Estimated by a model fitted to DFT

1. 4H-SiC in P6₃mc, (Mg_Si–Nᵢ) defect complex: ML-DFT-HSE06 (remark: shallow levels aren't counted) trap level Et − Ev (-/2-) 2.43 eV
2. Si2N2O in Cmc21, Sn on Si's site next to a vacancy of Si: surrogate DFT-HSE06 (remark: shallow levels aren't counted) trap level Et − Ev (2-/3-) 4 eV
3. β-Ga₂O₃ in C2/m, pair made of a Zr dopant on a Ga site and vanadium in an interstitial position: ML-predicted DFT-HSE06 (remark: shallow levels aren't counted) trap level Et − Ev (4+/3+) 1.59 eV
4. monoclinic HfO₂ in P2₁/c, (Lu_Hf–Mg_Hf) defect complex: ML-predicted DFT-HSE06 (remark: shallow levels aren't counted) trap level Et − Ev (2+/+) 0.17 eV
5. h-BN in P6₃/mmc, (C_N–Naᵢ) defect complex: surrogate DFT-HSE06 (remark: shallow levels aren't counted) trap level Et − Ev (+/0) 1.05 eV
6. α-Al2O3 in R-3c, Li on Al's site next to Sn on Al's site: ML-predicted DFT-HSE06 (remark: shallow levels aren't counted) trap level Et − Ev (-/3-) 6.71 eV
7. zinc-blende SiGe in F-43m, Au on Ge's site next to interstitial F, an ordered alloy: ML-estimated DFT-HSE06 (remark: shallow levels aren't counted) acceptor ionization energy (0/-) 0.57 eV
8. α-GaN, (Ge_Ga–Ti_Ga) defect complex: ML-predicted DFT-HSE06 (remark: shallow levels aren't counted) trap level Et − Ev (2+/+) 2.37 eV
9. zincblende InP, (As_In–Sr_In) defect complex: estimated DFT-HSE06 (remark: shallow levels aren't counted) acceptor ionization energy (0/-) 1.16 eV
10. wurtzite ZnO in P63mc, Al on Zn's site next to As on O's site: ML-DFT-HSE06 (remark: shallow levels aren't counted) trap level Et − Ev (+/0) 0.9 eV
11. c-Si, (Bi_Si–Clᵢ) defect complex: estimated DFT-HSE06 (remark: shallow levels aren't counted) trap level Et − Ev (2+/0) 0.61 eV
12. cubic Y₂O₃, pair made of an Al dopant on an Y site and vanadium in an interstitial position: estimated DFT-HSE06 (remark: shallow levels aren't counted) trap level Et − Ev (4+/3+) 0.01 eV
13. hexagonal La₂O₃ in P3̄m1, (Si_O–Crᵢ) defect complex: ML-DFT-HSE06 (remark: shallow levels aren't counted) trap level Et − Ev (2-/3-) 5.26 eV
14. sphalerite-type CdTe, (Li_Cd–Na_Cd) defect complex: ML-predicted DFT-HSE06 (remark: shallow levels aren't counted) trap level Et − Ev (-/2-) 0.24 eV
15. ZnGaInO₄ in P2/m, (In_O–Sr_Zn) defect complex, an ordered alloy: estimated DFT-HSE06 (remark: shallow levels aren't counted) trap level Et − Ev (5+/3+) 1 eV
16. wurtzite AlN in P63mc, Cd on Al's site next to interstitial C: estimated DFT-HSE06 (remark: shallow levels aren't counted) trap level Et − Ev (3+/+) 1.42 eV
17. baddeleyite (ZrO₂), (N_O–Sb_Zr) defect complex: ML-DFT-HSE06 (remark: shallow levels aren't counted) trap level Et − Ev (5+/4+) 1.15 eV
18. 2H-WS₂ in P6₃/mmc, (Mg_W–Sc_W) defect complex: ML-predicted DFT-HSE06 (remark: shallow levels aren't counted) acceptor ionization energy (0/-) 0.07 eV
19. zircon-type ZrSiO₄, (Si_Zr–Liᵢ) defect complex: ML-predicted DFT-HSE06 (remark: shallow levels aren't counted) acceptor ionization energy (0/-) 4.66 eV
20. fluorite CaF₂, (Mo_Ca–Y_Ca) defect complex: surrogate DFT-HSE06 (remark: shallow levels aren't counted) trap level Et − Ev (+/0) 7.71 eV
21. 2H-MoS₂ in P6₃/mmc, (Ge_Mo–Vac_Mo) defect complex: estimated DFT-HSE06 (remark: shallow levels aren't counted) trap level Et − Ev (2-/3-) 1.23 eV
22. rutile GeO₂, (Al_Ge–Sr_Ge) defect complex: ML-predicted DFT-HSE06 (remark: shallow levels aren't counted) trap level Et − Ev (+/0) 0.53 eV
23. HfZrO4 in Pc, Ba on Zr's site next to F on O's site, an ordered alloy: surrogate DFT-HSE06 (remark: shallow levels aren't counted) trap level Et − Ev (+/-) 1.41 eV
24. zinc-blende GaP in F-43m, Hf on Ga's site next to interstitial H: ML-DFT-HSE06 (remark: shallow levels aren't counted) trap level Et − Ev (2+/0) 0.69 eV
25. alpha-quartz SiO₂, (Be_Si–Be_Si) defect complex: ML-predicted DFT-HSE06 (remark: shallow levels aren't counted) trap level Et − Ev (+/0) 0.17 eV
26. bixbyite In₂O₃, (Si_O–Fᵢ) defect complex: ML-predicted DFT-HSE06 (remark: shallow levels aren't counted) trap level Et − Ev (3+/+) 2.06 eV
27. 2H-WSe₂ in P6₃/mmc, (Mo_W–Niᵢ) defect complex: estimated DFT-HSE06 (remark: shallow levels aren't counted) trap level Et − Ev (+/0) 0.79 eV
28. tetragonal rutile SnO₂, (Cd_Sn–W_Sn) defect complex: ML-estimated DFT-HSE06 (remark: shallow levels aren't counted) trap level Et − Ev (2+/+) 0.02 eV
29. rutile (TiO₂), (Vac_O–Mnᵢ) defect complex: ML-DFT-HSE06 (remark: shallow levels aren't counted) trap level Et − Ev (5+/4+) 1.59 eV
30. tetragonal TiSrO₃ in I4/mcm, (Cu_Sr–Ta_Ti) defect complex: ML-DFT-HSE06 (remark: shallow levels aren't counted) trap level Et − Ev (+/0) 1.07 eV
31. β-Si₃N₄, (As_Si–C_N) defect complex: surrogate DFT-HSE06 (remark: shallow levels aren't counted) trap level Et − Ev (2+/+) 0.32 eV
32. ZnTe in F-43m, Ge on Zn's site next to Mn on Zn's site: ML-estimated DFT-HSE06 (remark: shallow levels aren't counted) acceptor ionization energy (0/-) 1.43 eV